Calculated results with some random noise added

Q: What does approximate HSE06 give for the O_i–Be_Si complex in 4H-SiC (remark: Be_Si–O_i can rearrange into a lower defect)?
A: The binding energy Eb (Be_Si′′ + O_i× → (Be_Si–O_i)′′, positive if bound) is 1.15 eV.

Q: What does approximate HSE06 give for the V_Zn–Hf_In complex in ZnGaInO4 (P2/m) (an ordered alloy) (remark: the host may rearrange around Hf_In–v_Zn(+2); a lower state of Hf_In–v_Zn(+2) may be missing; the host may rearrange around Hf_In–v_Zn(+1))?
A: The (2+/+) level relative to the valence band maximum is 0.48 eV.

Task: estimate the approximate HSE06 result for the V_O–La_Al complex in alpha-Al2O3 (R-3c).
Answer: (0/-) level relative to the valence band maximum 6.8 eV

Task: estimate the approximate HSE06 result for N on O's site next to Sc on Hf's site in HfZrO4 (Pc) (an ordered alloy).
Answer: binding energy Eb (N_O••• + Sc_Hf′ → (N_O–Sc_Hf)••, positive if bound) 1.28 eV

Q: What does approximate HSE06 give for the Ti_Ga–Ge_Ga complex in monoclinic Ga2O3?
A: The binding energy Eb (neutral pair from neutral constituents, positive if bound) is -0.41 eV.

Task: estimate the approximate HSE06 result for the Sr_Hf–Nb_Hf complex in monoclinic HfO2 (P2_1/c) (remark: the host may rearrange around Sr_Hf(0)).
Answer: binding energy Eb (neutral pair from neutral constituents, positive if bound) 2.59 eV

Task: estimate the approximate HSE06 result for B on Si's site next to interstitial Na in diamond cubic Si (Fd-3m).
Answer: binding energy Eb (neutral pair from neutral constituents, positive if bound) 1.66 eV

Q: What does approximate HSE06 give for the Be_B–Al_B complex in hexagonal BN?
A: The (0/-) level relative to the valence band maximum is 2.02 eV.

Q: What does approximate HSE06 give for O on N's site next to Y on Al's site in wurtzite AlN (P63mc)?
A: The binding energy Eb (neutral pair from neutral constituents, positive if bound) is 0.73 eV.

Task: estimate the approximate HSE06 result for the V_O–S_O complex in low quartz (SiO2) (remark: S_O–v_O(+2) has rearranged away from the named sites; S_O–v_O(+2) may not be converged).
Answer: binding energy Eb (S_O× + V_O•• → (S_O–V_O)••, positive if bound) 1.03 eV

Task: estimate the approximate r²SCAN result for interstitial O diffusion in GaP (net charge 0).
Answer: migration barrier for 3D diffusion 2.38 eV

Q: What does approximate HSE06 give for the V_W–O_Se complex in 2H-WSe2?
A: The binding energy Eb (EF = Ev + Eg/2, positive if bound) is 0.7 eV.